Estimates from a network trained on simulations for real and hypothetical materials (not calculations).

BaF24Fr3In4KMg3 [#2] | ML-r2SCAN | rigidity modulus: 23 GPa
amorphous SiO2/HfO2 with an oxide layer of 75% Ta and 25% Sr | ML-r2SCAN (remark: a learned potential made the glass; this method failed a lab check; the HfO2 is largely crystalline) | shift in threshold voltage: -0.44 V
Ga0.75In0.25P/AlP0.1875As0.8125 heterostructure, pseudomorphic on GaAs(001) | ML-HSE06 + spin-orbit coupling (remark: this method failed a lab check) | band offset CBM(AlAs0.8125P0.1875) − CBM(In0.25Ga0.75P): -0.2 eV
glassy La0.51Hf0.39Zr0.1O1.062N0.455 | ML-r2SCAN (remark: a learned potential made the glass) | static relative permittivity: 25